Surrogate-model predictions for possibly hypothetical materials (not first-principles results).

Hf3ZnTe16 (P3m1) | ML-r2SCAN+D4 | formation energy -0.4 eV per atom
NbSe2 contact to 1L HfS2 | ML-r2SCAN+rVV10 with HSE06 band edges (remark: this method failed a lab check) | electron barrier 0.8 eV
film of TaNi2Ga on diamond(001) | ML-r2SCAN with HSE06 band edges (remark: this method failed a lab check) | electron barrier 4.2 eV
NbV7F16 (Immm, no. 71) | ML-r2SCAN+U | shear modulus 29 GPa
amorphous Al93Zr7 oxynitride with 72% N | ML-r2SCAN with HSE06's shift (remark: a learned potential made the glass; this method failed a lab check) | predicted Tauc gap 3.8 eV
I-42d AgInSe2(110) on F-43m GaAs(111)B, fit 2 | ML-r2SCAN+rVV10 (remark: this method failed a lab check) | work of separation 1.0 J/m²
In2SnSe (I-42d, no. 122), (1 0 1)-oriented surface, from the bulk band edges | ML-HSE06 | ionization energy 4.8 eV
rhombohedral NiTiO3(10-11)/orthorhombic Ag2BaSnSe4(010) | ML-r2SCAN+rVV10 with HSE06 band edges | valence offset (film less substrate) -2.6 eV
Ca5Bi3O (Cmcm, no. 63) | ML-HSE06 | predicted band gap 0.0 eV
GdUGaO6 (Pna2_1, no. 33) | ML-GW (G0W0 from r2SCAN) | predicted band gap 3.9 eV
In6B (P-1, no. 2) | ML-r²SCAN | plasma frequency 6.0 eV
TiNiZn (P-62m), neutral Ti vacancy, Ti-rich | ML-r²SCAN | formation energy 2.8 eV
SrMn (Pm-3m, no. 221) | ML-PBEsol + spin-orbit coupling | phonon-limited resistivity at 300 K 43 μΩ cm
film of amorphous Mg0.6Hf0.4O0.85N0.37 on 3C-SiC | ML-r2SCAN with hybrid band edges (remark: a learned potential made the glass; this method failed a lab check) | electron barrier 2.1 eV
PtIr (Pm-3m, no. 221), (1 1 1)-oriented surface | ML-r²SCAN | work function 5.5 eV
GdCuCd7Zn7Te8Se8 (Cm) | ML-r2SCAN+rVV10 | predicted band gap 0.9 eV
PbFeRuO6 (P-3, no. 147) | ML-r²SCAN | predicted band gap 0.4 eV
Sc3Ti6Ge3Pd (Cmcm) | ML-r²SCAN | predicted band gap 0.0 eV
Ac3InN (P4/mbm, no. 127) | ML-HSE06 | predicted band gap 0.0 eV
B8H10MnN12 (P-1, no. 2) | ML-r2SCAN+rVV10 and HSE06 | electronic permittivity 3.0
Li5TaNb3P3S12O5 (P-1) | ML-r2SCAN+U (remark: without LO-TO splitting) | highest zone-center phonon 949 cm⁻¹
silicon dicarbodiimide (Si(CN2)2) (I4_122, no. 98) | ML-r²SCAN | electron effective mass 1.4 electron masses
NaGaGe (P6_3mc, no. 186) | ML-r2SCAN+rVV10 | predicted band gap 0.0 eV
Ca2RhCu (P21/m) | ML-r²SCAN | shear modulus 24 GPa